Machine-learning estimates, not calculations

The 1NN complex of P on the O sublattice with an extra Fe atom between lattice sites in zircon-type HfSiO4 was studied in ML-estimated HSE06, where its energy gain upon P_O(+1) + Fe_i(+2) → P_O–Fe_i(+3) equals 1.02 eV.
Within surrogate HSE06, Hf on In's site next to a vacancy of O in bixbyite In2O3 is found to have an equilibrium binding energy at the conduction band's bottom of -0.56 eV.
Within ML-estimated HSE, Lu on Ga's site next to interstitial vanadium (V, which isn't a vacancy) in InGaZnO4 (space group P2/m) (an ordered alloy) is found to have a pair binding energy for neutral pair from neutral constituents (isolated defects minus complex) of 0.3 eV.
Within estimated HSE06, Se on Si's site next to interstitial Li in Si-I is found to have a E_B (neutral) of 0.54 eV.
Ca in place of one W atom paired with F in place of one Se atom in bulk 2H-WSe2 was studied in surrogate HSE06, where its binding energy of the +1 complex equals 1.73 eV.
Within estimated HSE06, the P_Si substitutional defect adjacent to one K atom in an interstitial position in α-quartz SiO2 is found to have an energy released by the reaction P_Si(+1) + K_i(+1) → P_Si–K_i(+2) of -1.16 eV.
Within ML-predicted HSE06, substitutional lanthanum on the copper sublattice paired with an extra, interstitial nitrogen atom in cuprite Cu2O is found to have a binding energy (positive if they attract) (La_Cu(+1) + N_i(-1) → La_Cu–N_i(0)) of 1.24 eV.
An extra N atom between lattice sites immediately neighbouring Cd occupying one Hf site in monoclinic HfO2 was studied in ML-HSE06, where its binding energy (positive if they attract) (between neutral defects) equals 4.09 eV.
The Mg_Sc-Mo_Sc pair in cubic Sc2O3 was studied in surrogate HSE06, where its fixed-charge binding energy for Mg_Sc(-1) + Mo_Sc(+3) → Mg_Sc–Mo_Sc(+2) equals 0.87 eV.
The Sn_Ge-Zn_Ge pair in Ge-I was studied in ML-HSE06, where its binding energy for all-neutral constituents equals 0.1 eV.
Within estimated HSE06, a single C atom replacing O next to Ag substituting for Sn in rutile SnO2 (space group P42/mnm) is found to have a binding energy evaluated at the conduction band's bottom of 2.76 eV.
Within ML-predicted HSE06, one K atom in an interstitial position and N occupying one S site on neighbouring sites in cubic ZnS is found to have a binding energy when E_F lies at mid-gap of 0.83 eV.
Within ML-estimated HSE06, Mn on the Al sublattice paired with the N interstitial at nearest-neighbour distance in wurtzite AlN is found to have a defect-pair binding energy for Mn_Al(0) + N_i(0) → Mn_Al–N_i(0) of 1.7 eV.
Within surrogate HSE06, Li on Be's site next to P on Be's site in wurtzite BeO is found to have an energy lowering upon pairing, Li_Be(-1) + P_Be(+1) → Li_Be–P_Be(0) of 0.78 eV.
Within surrogate HSE06, the Li_Si-O_N complex in sinoite (Si2N2O) is found to have a binding energy of the complex formed via Li_Si(0) + O_N(+1) → Li_Si–O_N(+1) of 1.76 eV.
The nearest-neighbour pair of the C-on-Si substitution and one Ru atom in place of a host Ge atom in SiGe, ordered as zinc blende (the real alloy is random) was studied in surrogate HSE06, where its binding energy (positive if they attract) (C_Si(0) + Ru_Ge(-1) → C_Si–Ru_Ge(-1)) equals 0.46 eV.
Within ML-estimated HSE06, the Sc_Ti substitutional defect with the H_i defect as its nearest neighbour in rutile TiO2 is found to have a binding energy with pair and constituents neutral of 2.92 eV.
Within surrogate HSE06, Cu at an interstitial site and the Co_i defect side by side in α-Al2O3 is found to have a reaction energy gain for Co_i(+3) + Cu_i(+2) → Co_i–Cu_i(+5) of -1.57 eV.
A C_Ga substitution paired with interstitial Li in zinc-blende GaAs (space group F-43m) was studied in surrogate HSE06, where its stabilization energy of the pair in C_Ga(-1) + Li_i(+1) → C_Ga–Li_i(0) equals 0.79 eV.
Within ML-predicted HSE06, a carbon interstitial beside a beryllium atom at an interstitial site in CaF2 (space group Fm-3m) is found to have a binding energy of the complex formed via Be_i(+2) + C_i(+2) → Be_i–C_i(+4) of -1.13 eV.
In on the Si sublattice adjacent to a single Mn interstitial in 4H-SiC was studied in ML-estimated HSE06, where its energy lowering upon pairing, In_Si(-1) + Mn_i(+1) → In_Si–Mn_i(0) equals 0.82 eV.
Within estimated HSE06, Fe substituting for Ga next to a Sr atom occupying a Ga site in β-Ga2O3 is found to have a pair binding energy at total charge 0 of 0.52 eV.
The nearest-neighbour configuration of the Ti_Zr substitutional defect and one Mn atom in an interstitial position in zircon (ZrSiO4) was studied in ML-estimated HSE06, where its binding energy for all-neutral constituents equals 1.75 eV.
Mg on Hf's site next to Na on Zr's site in HfZrO4 (space group Pc) (an ordered alloy) was studied in surrogate HSE06, where its binding energy in the neutral charge state equals 1.47 eV.
F on S's site next to interstitial Cr in bulk 2H-MoS2 was studied in ML-HSE06, where its pair binding energy for a Fermi level at the conduction band's bottom equals 1.07 eV.
A vacant As site adjacent to Re on the Al sublattice in cubic AlAs was studied in ML-estimated HSE06, where its binding energy of the -1 complex equals 1.27 eV.
Within surrogate HSE06, the Sn_Zn-Li_i pair in zincite (ZnO) is found to have a binding energy (positive if they attract) (between neutral defects) of 0.06 eV.
Within estimated HSE06, O on N's site next to Se on N's site in wurtzite GaN is found to have a binding energy evaluated at the valence band's top of -0.39 eV.
The Cu_Zr-F_i pair in monoclinic ZrO2 was studied in ML-estimated HSE06, where its binding energy at E_F = the conduction band's bottom equals -0.06 eV.
Within surrogate HSE06, the first-neighbour pair formed by interstitial N and one Fe atom in an interstitial position in hexagonal La2O3 (space group P-3m1) is found to have a binding energy (positive if they attract) (between neutral defects) of 1.53 eV.
Within surrogate HSE06, the H_i-Li_i complex in h-BN is found to have a complex binding energy with E_F at the valence band's top of -0.98 eV.
Within ML-predicted HSE06, substitutional Cl on the O site in the first coordination shell of Fe substituting for Y in cubic Y2O3 is found to have a binding energy of the +2 complex of 0.59 eV.